Machine-learning estimates, not calculations

ML-estimated HSE06 gives interstitial Fe next to an extra, interstitial Li atom in diamond cubic Si a complex binding energy, Fe_i(0) + Li_i(+1) → Fe_i–Li_i(+1) of 0.17 eV.
ML-estimated HSE06 gives the F_Se-Mo_W pair in 2H-WSe2 (remark: shallow levels aren't counted) a transition level for +1/0 relative to the VBM of 0.79 eV.
ML-HSE06 predicts that B on Ga's site next to Y on Ga's site in β-Ga2O3 has a pair binding energy (B_Ga(+1) + Y_Ga(0) → B_Ga–Y_Ga(+1)) of 0.45 eV.
ML-predicted HSE06 gives a nearest-neighbor pair of a Li atom at an interstitial site and Cl replacing a S atom in tungstenite (WS2) (P63/mmc) (remark: shallow levels aren't counted) a transition level for +1/0 relative to the VBM of 1.38 eV.
ML-predicted HSE06 gives a complex of carbon on the oxygen site and lithium at a lanthanum site in A-La2O3 (remark: shallow levels aren't counted) a (0/-2) level measured from the valence band maximum of 3.59 eV.
ML-estimated HSE06 gives the Cu_Zn substitutional defect with P occupying one O site as its nearest neighbour in wurtzite ZnO a complex binding energy with E_F at the valence band's top of 1.22 eV.
ML-HSE06 gives indium replacing a zirconium atom beside iron substituting for zirconium in monoclinic ZrO2 a binding energy (attraction positive) for Fe_Zr(0) + In_Zr(-1) → Fe_Zr–In_Zr(-1) of 0.16 eV.
ML-HSE06 predicts that substitutional carbon on the nitrogen sublattice next to substitutional yttrium on the gallium sublattice in wurtzite GaN (P63mc) (remark: shallow levels aren't counted) has a thermodynamic 0/-1 level above the valence band of 1.4 eV.
ML-estimated HSE06 gives the nearest-neighbour configuration of a single Te atom replacing O and a single Na interstitial in low quartz (SiO2) (remark: shallow levels aren't counted) a thermodynamic +3/+1 level above the valence band of 0.52 eV.
surrogate HSE06 predicts that the F_O-Cr_i complex in α-Al2O3 (R-3c) has a binding energy of the complex formed via F_O(-1) + Cr_i(-1) → F_O–Cr_i(-2) of 1.67 eV.
ML-HSE06 gives Cl in place of one C atom paired with La on the Si site in 4H-SiC (remark: shallow levels aren't counted) a +1/0 charge-state transition energy above the VBM of 2.51 eV.
ML-HSE06 gives one Li atom in an interstitial position and Mg on the Ti sublattice on neighbouring sites in rutile TiO2 a pair binding energy at total charge -1 of 0.18 eV.
ML-predicted HSE06 predicts that the first-neighbour pair formed by the I_O substitutional defect and Ti on the Hf sublattice in ferroelectric orthorhombic HfO2 (remark: shallow levels aren't counted) has a transition level above valence band (+3/+1) of 1.1 eV.
ML-estimated HSE06 predicts that Si on Al's site next to Zn on Al's site in wurtzite AlN (P63mc) has an energy released by the reaction Si_Al(+1) + Zn_Al(0) → Si_Al–Zn_Al(+1) of 0.16 eV.
ML-estimated HSE06 gives diffusing Au interstitials in the +3 charge state in YOF (rhombohedral) a kinetic barrier to long-range diffusion of 2.12 eV.
estimated HSE06 predicts that Ca on B's site next to In on B's site in h-BN (P63/mmc) has a E_B (neutral) of 0.96 eV.